Output of a DFT surrogate for possibly hypothetical materials.

With ML-r2SCAN+rVV10, we obtain for the Fm-3m Ir(111)/Pbam Bi2Al4O9(100) interface (remark: this method failed a lab check) a W_sep of 0.55 J m⁻².

With ML-r2SCAN+rVV10, we obtain for P41212 SiO2(101) on Pc Ag2ZnSiO4(010) (remark: this method failed a lab check) a W_sep of 2.11 J m⁻².

With ML-r2SCAN+rVV10, we obtain for the Fm-3m CaF2(111)/Pmn21 Cu2CdGeS4(010) interface (remark: this method failed a lab check) a W_sep of 0.36 J m⁻².

With ML-r2SCAN+rVV10, we obtain for the P63mc ZnS(10-10) [4H polytype]/P-3m1 Ge2Sb2Te5(0001) interface (remark: this method failed a lab check) a W_sep of 0.33 J m⁻².

With ML-r2SCAN+rVV10, we obtain for P6422 TaSi2(10-10) on Pnma Sn2S3(001) (remark: this method failed a lab check) a W_sep of 1.52 J m⁻².

With ML-r2SCAN+rVV10, we obtain for Fm-3m LaTe(100) on P63/mmc BaAgSb(10-10) (remark: this method failed a lab check) a W_sep of 0.69 J m⁻².

With ML-r2SCAN+rVV10, we obtain for the Fm-3m HfO2(110)/Pnma CsPbBr3(010) interface, coincidence cell 2 (remark: this method failed a lab check) a W_sep of 0.89 J m⁻².

Calculations on the Fd-3m LuIr2(110)/Fm-3m ZrB12(111) interface with ML-r2SCAN+rVV10 (remark: this method failed a lab check) yield a W_sep of 5.33 J m⁻².

Calculations on the Pm-3n Nb3Pt(111)/Pbcn Mo2Ge(010) interface with ML-r2SCAN+rVV10 (remark: this method failed a lab check) yield a W_sep of 4.75 J m⁻².

With ML-r2SCAN+rVV10, we obtain for the Cmcm TiSi2(010)/I4/m Nb5Te4(110) interface, coincidence cell 2 (remark: this method failed a lab check) a W_sep of 1.53 J m⁻².

With ML-r2SCAN+rVV10, we obtain for the P-3m1 La2O3(0001)/F-43m AlAs(100) interface, coincidence cell 2 (remark: this method failed a lab check) a W_sep of 1.58 J m⁻².

Calculations on the P-43n Ag3PO4(110)/Pbca ZnAs(001) interface with ML-r2SCAN+rVV10 (remark: this method failed a lab check) yield a W_sep of 1.20 J m⁻².

With ML-r2SCAN+rVV10, we obtain for the Fm-3m PbSe(110)/R-3 CaSnO3(01-12) interface (remark: this method failed a lab check) a W_sep of 0.71 J m⁻².

With ML-r2SCAN+rVV10, we obtain for the Im-3m Li(100)/Pn-3m SiC2N4(100) interface (remark: this method failed a lab check) a W_sep of 1.73 J m⁻².

With ML-r2SCAN+rVV10, we obtain for P-3m1 Cs2PtC2(11-20) on R-3c Ba3W2O9(01-12) (remark: this method failed a lab check) a W_sep of 0.51 J m⁻².

With ML-r2SCAN+rVV10, we obtain for the R-3c Ba3W2O9(01-12)/R-3 MgTiO3(10-14) interface (remark: this method failed a lab check) a W_sep of 0.97 J m⁻².

Calculations on the P4/nmm SrHBr(001)/I4/mmm Ca2ZnN2(110) interface with ML-r2SCAN+rVV10 (remark: this method failed a lab check) yield a W_sep of 0.33 J m⁻².

With ML-r2SCAN+rVV10, we obtain for P-3m1 Sm2O2S(01-11) on P42/mnm ZnF2(100) (remark: this method failed a lab check) a W_sep of 0.97 J m⁻².

With ML-r2SCAN+rVV10, we obtain for the F-43m CdS(100)/I-4 Cu2ZnSnS4(001) interface (remark: this method failed a lab check) a W_sep of 1.63 J m⁻².

Calculations on Pm-3m PbTiO3(100) on P-31c Ti3O(0001) with ML-r2SCAN+rVV10 (remark: this method failed a lab check) yield a W_sep of 3.74 J m⁻².

With ML-r2SCAN+rVV10, we obtain for the F-43m CdSe(110)/F-43m ErNiSb(100) interface (remark: this method failed a lab check) a W_sep of 1.44 J m⁻².

Calculations on P63/mcm Zr5Al3C(10-10) on I4/mmm TaNi2(112) with ML-r2SCAN+rVV10 (remark: this method failed a lab check) yield a W_sep of 4.27 J m⁻².

Calculations on Fm-3m Rh2P(110) on P63/mmc WSe2(0001) with ML-r2SCAN+rVV10 (remark: this method failed a lab check) yield a W_sep of 0.80 J m⁻².

With ML-r2SCAN+rVV10, we obtain for the P21/c LaTaO4(100)/Pm-3m NdHg(111) interface (remark: this method failed a lab check) a W_sep of 1.68 J m⁻².

With ML-r2SCAN+rVV10, we obtain for the P-6m2 InSe(0001)/Fm-3m Rb2O(110) interface, coincidence cell 3 (remark: this method failed a lab check) a W_sep of 0.37 J m⁻².

With ML-r2SCAN+rVV10, we obtain for the F-43m ScPtSb(110)/P63mc ZnO(0001)A interface (remark: this method failed a lab check) a W_sep of 2.19 J m⁻².

With ML-r2SCAN+rVV10, we obtain for the I-4 Zr3Te(100)/P63/mmc MoTe2(0001) interface (remark: this method failed a lab check) a W_sep of 1.23 J m⁻².

With ML-r2SCAN+rVV10, we obtain for the Pm-3m RbMnF3(100)/R-3m LiRhO2(10-14) interface (remark: this method failed a lab check) a W_sep of 1.72 J m⁻².

With ML-r2SCAN+rVV10, we obtain for Fm-3m BaSe(100) on F-43m DyNiSb(110) (remark: this method failed a lab check) a W_sep of 0.87 J m⁻².

With ML-r2SCAN+rVV10, we obtain for the Pm-3m YZn(100)/Pnma ScAlO3(100) interface (remark: this method failed a lab check) a W_sep of 1.90 J m⁻².

Calculations on the P21/m HfSe3(001)/P63mc CdS(11-20) interface with ML-r2SCAN+rVV10 (remark: this method failed a lab check) yield a W_sep of 0.28 J m⁻².

With ML-r2SCAN+rVV10, we obtain for the Fm-3m Th(111)/R-3m BaGeF6(11-20) interface (remark: this method failed a lab check) a W_sep of 1.19 J m⁻².